Rough figures, taken from calculations and perturbed at random

{"formula": "4H-SiC", "sg": "P63mc", "case": "Be on Si's site next to Mg on Si's site", "xc": "approximate HSE06", "binding energy E_b (Be_{Si}[-] + Mg_{Si}[0] → (Be_{Si}–Mg_{Si})[-], positive means attraction) [eV]": 0.47}